Machine-learning estimates, not calculations

Formula	Method	W_sep [J/m^2]
Pnma PtGe(001) on Pm-3m ScRh3(100)	estimated r²SCAN+rVV10	3.85
P-6m2 WC(10-11) on P6/mmm AlB2(10-11)	estimated r²SCAN+rVV10	3.62